Estimated by a model fitted to DFT

Formula & Theory & Remark & Work of separation [J m⁻²] \\
\hline
rhodium(001) bonded to bixbyite-type yttrium oxide (110) & ML-estimated r²SCAN+rVV10 & this method failed a lab check: a work of adhesion's change between two substrates & 1.8 \\
rhombohedral RbDyS$_{2}$(0001) on hexagonal cadmium sulfide (10$\bar{1}$0) & ML-estimated r²SCAN+rVV10 & - & 0.3 \\
cubic PtAl(111) on cubic rubidium telluride (111) & ML-estimated r²SCAN+rVV10 & this method failed a lab check: work of separation & 0.7 \\
cubic magnesium aluminate (110) on tetragonal AlGaAs$_{2}$(100) [zincblende (110)] & ML-estimated r²SCAN+rVV10 & - & 1.6 \\
tetragonal tungsten monoboride (001) on tetragonal Ti$_{5}$Se$_{4}$(110) & ML-estimated r²SCAN+rVV10 & - & 1.7 \\
marcasite-type nickel diantimonide (010) on orthorhombic bismuth metasilicate (110) & ML-estimated r²SCAN+rVV10 & this method failed a lab check: work of separation & 0.8 \\
potassium(110) bonded to wolframite-type magnesium tungstate ($\bar{1}$11) & ML-estimated r²SCAN+rVV10 & this method failed a lab check: a work of adhesion's change between two substrates & 0.7 \\
hexagonal Nb$_{2}$AlC(0001) on cubic V$_{3}$Ge(111) & ML-estimated r²SCAN+rVV10 & - & 4.3 \\
orthorhombic barium metaniobate (010) on monoclinic indium tantalate (110) & ML-estimated r²SCAN+rVV10 & - & 1 \\
cubic gallium nitride (100) on tetragonal germanium dioxide (100) & ML-estimated r²SCAN+rVV10 & - & 3 \\
α-CdP$_{2}$(110) on rhombohedral cadmium cyanamide (11$\bar{2}$0) & ML-estimated r²SCAN+rVV10 & - & 1 \\
cubic cobalt aluminide (100) on C15 NdPt$_{2}$(100) & ML-estimated r²SCAN+rVV10 & - & 4.4 \\